Estimates, from a fitted model

For each compound: ML-estimated bandgap [eV]; ML-estimated thermal conductivity [W/(cm K)]
Lu0.2Pr0.8VO4 (I4_1/amd) = 3.41 0.063
KLi3S2 (C2/m) = 4.21 0.046
TlGdSe2 = 1.61 0.010
Nd8In2O15 = 4.41 0.029
La6MnGe1.88Sn0.12S14 = 2.28 0.012
Hg0.9Cd0.1Te = 0.15 0.009
Mg0.31Ca0.69O = 6.79 0.12
DyMn0.94Si0.06O3 (Pnma) = 1.50 0.026